* Zn₃S (No. 63), (1 3 0) face: ML-r2SCAN meta-GGA r²SCAN ΔE_ads(O) 0.0 eV
* Bi (No. 166), dilute solid solution of tantalum: ML-r2SCAN+rVV10 solution energy E_sol (elemental solute reference) 3.2 eV
* Fe (Im-3m), dilute P solute: ML-r2SCAN meta-GGA solution energy E_sol (elemental solute reference) -0.6 eV
* CaAu₅ (No. 191): ML-r2SCAN meta-GGA resistivity ρ at 300 K 13 μΩ cm
* body-centered cubic Ba, dilute solid solution of lanthanum: ML-r2SCAN meta-GGA solution energy E_sol (elemental solute reference) 0.7 eV
* TiPtGe (Pnma), (100) surface: ML-DFT (PBEsol) work function φ 3.4 eV
* Sn₈Ca (No. 148): ML-r2SCAN meta-GGA estimated E_gap 0.0 eV
* Pm-3m HoHg(100) on I-4 CdIn2Se4(100), fit 2: ML-r2SCAN+rVV10 (remark: this method failed a lab check) interfacial work of separation 2.6 J/m2
* CuZnAlTe₃ (No. 21), (0 1 0) face: ML-r2SCAN meta-GGA VBM depth below vacuum 4.9 eV
* V contact to Ge (111): ML-r2SCAN with HSE06 band edges (remark: this method failed a lab check) n-type barrier height 0.6 eV
* 55ZrO₂–24HfO₂–21PbO glass (mol%): ML-r2SCAN meta-GGA (remark: a learned potential made the glass) static dielectric constant 23
* SnGeTeSe (No. 11): ML-r2SCAN+rVV10 effective hole mass 0.30 mₑ